Machine-learning estimates for possibly hypothetical materials (not calculations)

Compound, Functional, Remark, Schottky barrier height for electrons [eV]
film of cubic YB6(110) on tetragonal AlInAs2(100) [zincblende (110)], ML-r2SCAN+rVV10 with HSE06 band edges, this method failed a lab check, 0.66